ML-r²SCAN predicts that CaYPdAu (Amm2) has an energy of formation of -0.8 eV per atom.
ML-r²SCAN gives NaTi3N3H (Pm-3m) an energy of formation of -1.3 eV per atom.
ML-r²SCAN gives Mg2Pd8S (Immm) an energy of formation of -0.4 eV per atom.
ML-r2SCAN+U gives Li5NiCo3Si3O12 (Pc) an energy of formation of -2.3 eV per atom.
ML-r²SCAN gives Sc2Cu3Zn (P6_3/mmc) an energy of formation of -0.3 eV per atom.
ML-r²SCAN gives AgIn5O8 (F-43m) an energy of formation of -1.6 eV per atom.
ML-r²SCAN gives BaDyCuSe3 (Cmcm) an energy of formation of -1.9 eV per atom.
ML-r2SCAN+U gives AgBiCoF6 (C2/m) an energy of formation of -2.2 eV per atom.